Machine-learning estimates, not calculations

When AlSb (111)A [F-43m] on CdS (111)A [F-43m] is calculated with surrogate r2SCAN+rVV10, the work of separation per unit area is 1.2 J/m^2.
When Ir(001) on Si-ended Ti3SiC2(0001) (312 MAX structure) is calculated with surrogate r2SCAN+rVV10 (remark: this method has passed no lab check, and failed one on pairs that react), the interface separation energy is 6.1 J/m^2.
When Mo (110) [Im-3m] on ScPt (110) [Pm-3m] is calculated with surrogate r2SCAN+rVV10, the work of separation per unit area is 3.5 J/m^2.
We ran surrogate r2SCAN+rVV10 on Fd-3m LaRh2(100) on I-42d CdSnAs2(100) (remark: this method failed a lab check: work of separation) and found that its work of separation per unit area is 2.3 J/m^2.
We ran surrogate r2SCAN+rVV10 on TaRu (101) [P4/mmm] on Cr3C2 (101) [Pnma] and found that its work of separation per unit area is 4.9 J/m^2.
When Co2Si (001) [Pnma] on Si (100) [Fd-3m] is calculated with surrogate r2SCAN+rVV10 (remark: this method failed a lab check: work of separation), the work of separation per unit area is 4.2 J/m^2.
We ran surrogate r2SCAN+rVV10 on Fd-3m HfMo2(111) on P21/m TiS3(10-1) (remark: this method failed a lab check: work of separation) and found that its work of separation per unit area is 4 J/m^2.
When P63/mcm Zr5Al3C(0001) on P63/mmc Ru(0001) is calculated with surrogate r2SCAN+rVV10, the work of separation per unit area is 4.5 J/m^2.
When P63/mmc Tb(0001) on R-3 ZnGeO3(0001) is calculated with surrogate r2SCAN+rVV10 (remark: this method failed a lab check: work of separation), the work of separation per unit area is 2.8 J/m^2.
When Li3NbO4 (100) [I-43m] on Ag3PO4 (100) [P-43n] is calculated with surrogate r2SCAN+rVV10, the work of separation per unit area is 0.8 J/m^2.
We ran surrogate r2SCAN+rVV10 on ThSe (100) [Fm-3m] on LaAsTe (101) [Pnma] (remark: this method failed a lab check: work of separation) and found that its work of separation per unit area is 0.9 J/m^2.
When Cmcm TiSi2(001) on Fd-3m C(100) is calculated with surrogate r2SCAN+rVV10 (remark: this method failed a lab check: work of separation), the work of separation per unit area is 4.7 J/m^2.
When the rutile-structured ZnF2 (100)/Pd (111) interface is calculated with surrogate r2SCAN+rVV10 (remark: this method has passed no lab check, and failed one on pairs that react), the interface separation energy is 0.6 J/m^2.
When Pt3Si (10-1) [C2/m] on Zr3Si (110) [P4_2/n] is calculated with surrogate r2SCAN+rVV10, the work of separation per unit area is 5.1 J/m^2.
We ran surrogate r2SCAN+rVV10 on Ta2O5 (110) [C2/c] on K2SO4 (100) [Pnma] and found that its work of separation per unit area is 0.7 J/m^2.
We ran surrogate r2SCAN+rVV10 on SrH2 (100) [Pnma] on Ag3AsSe3 (11-20) [R3c] and found that its work of separation per unit area is 0.9 J/m^2.
We ran surrogate r2SCAN+rVV10 on CuAlO2 (01-12) [R-3m] on NaI (100) [Fm-3m] and found that its work of separation per unit area is 0.4 J/m^2.
We ran surrogate r2SCAN+rVV10 on Bi4Se3 (0001) [R-3m] on MoN (11-20) [P6_3mc] and found that its work of separation per unit area is 1.7 J/m^2.
When YPt3 (110) [Pm-3m] on PrPt2 (110) [Fd-3m] is calculated with surrogate r2SCAN+rVV10, the work of separation per unit area is 4.2 J/m^2.
We ran surrogate r2SCAN+rVV10 on PbSe (100) [Fm-3m] on InGaAs2 (100) [P-4m2] [zincblende (110)] and found that its work of separation per unit area is 0.4 J/m^2.
When TiB2 (0001) [P6/mmm] on Cu2O (111) [Pn-3m] is calculated with surrogate r2SCAN+rVV10 (remark: this method failed a lab check: work of separation), the work of separation per unit area is 4 J/m^2.
When Ti2O (01-11) [P-3m1] on Ta3S2 (010) [Aem2] is calculated with surrogate r2SCAN+rVV10, the work of separation per unit area is 1.5 J/m^2.
When P63/mmc Re(10-10) on P4/nmm HfSiS(001) is calculated with surrogate r2SCAN+rVV10, the work of separation per unit area is 2 J/m^2.
We ran surrogate r2SCAN+rVV10 on MgB2 (10-10) [P6/mmm] on MnS (100) [Fm-3m] (remark: this method failed a lab check: work of separation) and found that its work of separation per unit area is 1.5 J/m^2.
We ran surrogate r2SCAN+rVV10 on Gd2BiO2 (101) [I4/mmm] on Ti2GaN (0001) [P6_3/mmc] and found that its work of separation per unit area is 2.8 J/m^2.
We ran surrogate r2SCAN+rVV10 on TaAs (103) [I4_1md] on RbBr (100) [Fm-3m] (remark: this method failed a lab check: work of separation) and found that its work of separation per unit area is 0.3 J/m^2.
When CdSe (110) [F-43m] on CuAlTe2 (110) [I-42d] is calculated with surrogate r2SCAN+rVV10, the work of separation per unit area is 1 J/m^2.
When ScRh3 (111) [Pm-3m] on PtF4 (100) [Fdd2] is calculated with surrogate r2SCAN+rVV10 (remark: this method failed a lab check: work of separation), the work of separation per unit area is 2.9 J/m^2.
We ran surrogate r2SCAN+rVV10 on Im-3m Mo(100) on P63/mcm Mn5Ge3(10-10) and found that its work of separation per unit area is 3.6 J/m^2.
When PdTe2 (0001) [P-3m1] on Al (100) [Fm-3m] is calculated with surrogate r2SCAN+rVV10, the work of separation per unit area is 1.1 J/m^2.
We ran surrogate r2SCAN+rVV10 on Cu2GeTe3 (010) [Imm2] on Al (100) [Fm-3m] and found that its work of separation per unit area is 1 J/m^2.
When LuPd (110) [Pm-3m] on W (110) [Pm-3n] is calculated with surrogate r2SCAN+rVV10, the work of separation per unit area is 3.9 J/m^2.